# Approximate values from a learned model for possibly hypothetical materials (not first-principles results)

With ML-r2SCAN with HSE06 band edges, we obtain for the ZnO(10-10)/BeCu interface (remark: this method failed a lab check) a Schottky barrier height for electrons of -0.2 eV.

Calculations on the Ge(110)/Hf3Rh5 interface with ML-r2SCAN with HSE06 band edges (remark: this method failed a lab check) yield a Schottky barrier height for electrons of 0.6 eV.

With ML-r2SCAN with HSE06 band edges, we obtain for the 3C-SiC(001)/Li interface (remark: this method failed a lab check) a Schottky barrier height for electrons of 0.4 eV.

Calculations on the 3C-SiC(110)/Zr6FeAl2 interface with ML-r2SCAN with HSE06 band edges (remark: this method failed a lab check) yield a Schottky barrier height for electrons of 0.4 eV.

With ML-r2SCAN with HSE06 band edges, we obtain for the ZnO(10-10)/Sc5Pb3 interface (remark: this method failed a lab check) a Schottky barrier height for electrons of -0.3 eV.

With ML-r2SCAN with HSE06 band edges, we obtain for the ZnS(001)/YS interface (remark: this method failed a lab check) a Schottky barrier height for electrons of 1.0 eV.

With ML-r2SCAN with HSE06 band edges, we obtain for the ZnSe(110)/RhTe2 interface (remark: this method failed a lab check) a Schottky barrier height for electrons of 1.5 eV.

With ML-r2SCAN with HSE06 band edges, we obtain for ScCu2Ga on 6H-SiC(0001) (remark: this method failed a lab check) a Schottky barrier height for electrons of 1.0 eV.

Calculations on the CdSe(0001)/SrVO3 interface with ML-r2SCAN with HSE06 band edges (remark: this method failed a lab check) yield a Schottky barrier height for electrons of -0.3 eV.

With ML-r2SCAN with HSE06 band edges, we obtain for the CdS(0001)/Ca2N interface (remark: this method failed a lab check) a Schottky barrier height for electrons of -0.3 eV.

Calculations on the InAs(001)/Zr2Si interface with ML-r2SCAN with HSE06 band edges (remark: this method failed a lab check) yield a Schottky barrier height for electrons of -0.4 eV.

Calculations on the GaP(001)/RhO2 interface with ML-r2SCAN with HSE06 band edges (remark: this method failed a lab check) yield a Schottky barrier height for electrons of 1.5 eV.

With ML-r2SCAN with HSE06 band edges, we obtain for BaGe on AlP(001) (remark: this method failed a lab check) a Schottky barrier height for electrons of 0.5 eV.

With ML-r2SCAN with HSE06 band edges, we obtain for Hf on 3C-SiC(001) (remark: this method failed a lab check) a Schottky barrier height for electrons of 0.3 eV.

With ML-r2SCAN with HSE06 band edges, we obtain for the Si(001)/CuZn interface, with P segregated at the interface (remark: this method failed a lab check) a Schottky barrier height for electrons of 0.4 eV.

Calculations on the β-Ga2O3(001)/VRh interface with ML-r2SCAN with HSE06 band edges (remark: this method failed a lab check) yield a Schottky barrier height for electrons of 0.1 eV.

Calculations on RhGe on GaN(000-1) with ML-r2SCAN with HSE06 band edges (remark: this method failed a lab check) yield a Schottky barrier height for electrons of 1.1 eV.

Calculations on ZrSi on c-BN(110) with ML-r2SCAN with HSE06 band edges (remark: this method failed a lab check) yield a Schottky barrier height for electrons of 3.1 eV.

Calculations on the ZnO(10-10)/BaSi interface with ML-r2SCAN with HSE06 band edges (remark: this method failed a lab check) yield a Schottky barrier height for electrons of -0.3 eV.

With ML-r2SCAN with HSE06 band edges, we obtain for the ZnO(0001)/Cr3Ga interface (remark: this method failed a lab check) a Schottky barrier height for electrons of -0.3 eV.

With ML-r2SCAN with HSE06 band edges, we obtain for the InGaAs2(110)/ZrPd3 interface (remark: this method failed a lab check) a Schottky barrier height for electrons of -0.1 eV.

Calculations on the AlN(10-10)/ScZn interface with ML-r2SCAN with HSE06 band edges (remark: this method failed a lab check) yield a Schottky barrier height for electrons of 2.5 eV.

Calculations on ZrW2 on 4H-SiC(000-1) with ML-r2SCAN with HSE06 band edges (remark: this method failed a lab check) yield a Schottky barrier height for electrons of 1.6 eV.

With ML-r2SCAN with HSE06 band edges, we obtain for the GaN(0001)/Nb3Pt interface (remark: this method failed a lab check) a Schottky barrier height for electrons of 0.6 eV.

Calculations on Hf2Pd on Ge(110) with ML-r2SCAN with HSE06 band edges (remark: this method failed a lab check) yield a Schottky barrier height for electrons of 0.5 eV.

Calculations on the GaN(10-10)/RuGa interface with ML-r2SCAN with HSE06 band edges (remark: this method failed a lab check) yield a Schottky barrier height for electrons of 1.3 eV.

Calculations on the AlGaAs2(110)/TiNi interface with ML-r2SCAN with HSE06 band edges (remark: this method failed a lab check) yield a Schottky barrier height for electrons of 0.7 eV.

Calculations on the InAs(001)/HfN interface with ML-r2SCAN with HSE06 band edges (remark: this method failed a lab check) yield a Schottky barrier height for electrons of -0.4 eV.

With ML-r2SCAN with HSE06 band edges, we obtain for the 3C-SiC(110)/LaRh2 interface (remark: this method failed a lab check) a Schottky barrier height for electrons of 0.7 eV.

With ML-r2SCAN with HSE06 band edges, we obtain for the Si(111)/Nb3Rh interface, with La segregated at the interface (remark: this method failed a lab check) a Schottky barrier height for electrons of 0.3 eV.

With ML-r2SCAN with HSE06 band edges, we obtain for Zr3Ga2 on Ge(110) (remark: this method failed a lab check) a Schottky barrier height for electrons of 0.5 eV.

Calculations on the 6H-SiC(000-1)/InBi interface with ML-r2SCAN with HSE06 band edges (remark: this method failed a lab check) yield a Schottky barrier height for electrons of 2.4 eV.